ML estimates (not calculations)

- CuZn(110) on BeAl2O4(100) (olivine structure): ML-r²SCAN+rVV10 (remark: this method failed a lab check) min(W_sep, 2γ_metal) 1.50 J/m2
- Ag(111) on SiC(11−20) (4H structure): ML-r²SCAN+rVV10 (remark: this method failed a lab check) min(W_sep, 2γ_metal) 1.88 J/m2
- interface between Tl(0001) and NbO(110): ML-r²SCAN+rVV10 (remark: this method failed a lab check) min(W_sep, 2γ_metal) 0.94 J/m2
- interface between Co(0001) and Re-ended ReB2(0001): ML-r²SCAN+rVV10 (remark: this method failed a lab check) min(W_sep, 2γ_metal) 4.94 J/m2
- Fe(110) on AlPO4(10−12) (berlinite structure): ML-r²SCAN+rVV10 (remark: this method failed a lab check) min(W_sep, 2γ_metal) 1.06 J/m2
- CoAl(110) on WB(110) (α-MoB structure): ML-r²SCAN+rVV10 (remark: this method failed a lab check) min(W_sep, 2γ_metal) 3.86 J/m2
- interface between Na(110) and BeO(10−10): ML-r²SCAN+rVV10 (remark: this method failed a lab check) min(W_sep, 2γ_metal) 0.331 J/m2
- interface between Rh(111) and HfC(001): ML-r²SCAN+rVV10 (remark: this method failed a lab check) min(W_sep, 2γ_metal) 3.56 J/m2